Machine-learning estimates, not calculations

Calculations on a film of tetragonal Co2B (101) on orthorhombic RuB2 (110) with ML-r2SCAN+rVV10 yield a work of separation per unit area of 4.16 J/m2.
With ML-r2SCAN+rVV10, we obtain for CoAl (110) in contact with CoSi (110) (remark: this method has passed no lab check, and failed one on pairs that react) an interface separation energy of 3.24 J/m2.
With ML-r2SCAN+rVV10, we obtain for a film of cubic LaPt2 (110) on rhombohedral Sr3V2O8 (01-12) (remark: this method failed a lab check: work of separation) a work of separation per unit area of 1.5 J/m2.
Calculations on a film of orthorhombic YGe3 (001) on trigonal AgScSe2 (0001) with ML-r2SCAN+rVV10 (remark: this method failed a lab check: work of separation) yield a work of separation per unit area of 1.41 J/m2.
Calculations on Fd-3m LaRu2(100) on Fm-3m RbH(100) with ML-r2SCAN+rVV10 (remark: this method failed a lab check: work of separation) yield a work of separation per unit area of 0.96 J/m2.
With ML-r2SCAN+rVV10, we obtain for a film of tetragonal SrZnF4 (001) on rhombohedral LaAlO3 (01-12) a work of separation per unit area of 1.31 J/m2.
Calculations on a film of tetragonal Mo5Si3 (110) on monoclinic NbSb2 (10-1) with ML-r2SCAN+rVV10 yield a work of separation per unit area of 2.27 J/m2.
With ML-r2SCAN+rVV10, we obtain for a film of hexagonal La (0001) on tetragonal AgAlS2 (101) (remark: this method failed a lab check: work of separation) a work of separation per unit area of 2 J/m2.
With ML-r2SCAN+rVV10, we obtain for a film of orthorhombic CoB (210) on cubic PrCd (110) a work of separation per unit area of 2.95 J/m2.
Calculations on a film of trigonal Ta2C (0001) on tetragonal InGaSb2 (100) [zincblende (110)] with ML-r2SCAN+rVV10 (remark: this method failed a lab check: work of separation) yield a work of separation per unit area of 2.67 J/m2.
Calculations on Cmcm VB(010) on R-3m LaCuO2(01-12) with ML-r2SCAN+rVV10 (remark: this method failed a lab check: work of separation) yield a work of separation per unit area of 2.52 J/m2.
Calculations on a film of rhombohedral PdCoO2 (0001) on triclinic Mg2V2O7 (010) with ML-r2SCAN+rVV10 (remark: this method failed a lab check: work of separation) yield a work of separation per unit area of 1.8 J/m2.
Calculations on a film of rhombohedral Ni3C (10-14) on cubic Mo3Si (100) with ML-r2SCAN+rVV10 yield a work of separation per unit area of 4.98 J/m2.
Calculations on a film of cubic Au (100) on hexagonal HfB2 (10-11) with ML-r2SCAN+rVV10 yield a work of separation per unit area of 3.05 J/m2.
With ML-r2SCAN+rVV10, we obtain for a film of hexagonal V2GaC (10-10) on orthorhombic CuSe2 (010) a work of separation per unit area of 1.38 J/m2.
With ML-r2SCAN+rVV10, we obtain for P6/mmm VB2(10-12) on Im-3m W(110) a work of separation per unit area of 5.02 J/m2.
With ML-r2SCAN+rVV10, we obtain for a film of cubic TbTe (100) on cubic YPd3 (100) a work of separation per unit area of 2.24 J/m2.
Calculations on P21/c MoO2(100) on Pm-3m Pd3Sn(111) with ML-r2SCAN+rVV10 yield a work of separation per unit area of 1.4 J/m2.
With ML-r2SCAN+rVV10, we obtain for a film of cubic Cu (111) on orthorhombic SrCO3 (001) (remark: this method failed a lab check: work of separation) a work of separation per unit area of 0.42 J/m2.
Calculations on P63/mcm Sc5Ge3(0001) on F-43m ZnSe(111)A with ML-r2SCAN+rVV10 (remark: this method failed a lab check: work of separation) yield a work of separation per unit area of 2.17 J/m2.
Calculations on P63/mmc Os(10-10) on Fm-3m GeTe(100) with ML-r2SCAN+rVV10 (remark: this method failed a lab check: work of separation) yield a work of separation per unit area of 2.87 J/m2.
Calculations on a film of cubic ErMg (110) on trigonal Ni2In3 (0001) with ML-r2SCAN+rVV10 yield a work of separation per unit area of 2.45 J/m2.
Calculations on a film of cubic Pt (100) on orthorhombic Sb2S3 (100) with ML-r2SCAN+rVV10 (remark: this method failed a lab check: work of separation) yield a work of separation per unit area of 1.96 J/m2.
Calculations on a film of orthorhombic Y3Ge4 (001) on orthorhombic Ge2ON2 (100) with ML-r2SCAN+rVV10 (remark: this method failed a lab check: work of separation) yield a work of separation per unit area of 3.22 J/m2.